## SnTeS4 in C2/m
ML-r2SCAN+rVV10 results
compression modulus: 32.4 GPa

## rhombohedral MgNiMo6 in R-3
ML-r2SCAN+U+rVV10 results
compression modulus: 216 GPa

## Mn5Ir2O8 in P-1
ML-r2SCAN+U results
compression modulus: 153 GPa

## orthorhombic Cs2LiCuCl4 in Fddd
ML-r2SCAN+D4 results
compression modulus: 18.8 GPa

## monoclinic C15H16N2O in Cc
ML-r²SCAN results
compression modulus: 11.0 GPa

## cubic RbTlNa2Mo3O12 in P2_13
ML-r2SCAN+U results
compression modulus: 36.3 GPa

## monoclinic Cd6Si2GeO12 in P2_1/m
ML-r²SCAN results
compression modulus: 119 GPa

## hexagonal Zr3O3N2 in P-6
ML-r²SCAN results
compression modulus: 190 GPa

## orthorhombic Mg5GaAl2 in Cmcm
ML-r²SCAN results
compression modulus: 51.5 GPa

## NaGa3P2Se2 in C2
ML-r²SCAN results
compression modulus: 53 GPa

## cubic NbPtAl in F-43m
ML-r²SCAN results
compression modulus: 178 GPa

## trigonal NdEr2V6Zn6 in P-3m1
ML-r²SCAN results
compression modulus: 84 GPa

## orthorhombic La3CSb in Cmcm
ML-r²SCAN results
compression modulus: 54 GPa

## hexagonal Y3CoAl3Ag2 in P-62m
ML-r²SCAN results
compression modulus: 83 GPa

## Sr2Pd4GeBi3 in P-4m2
ML-r²SCAN results
compression modulus: 77 GPa

## tetragonal Al3Cr2Ag9Se10S3 in I4_1md
ML-r2SCAN+rVV10 results
compression modulus: 53 GPa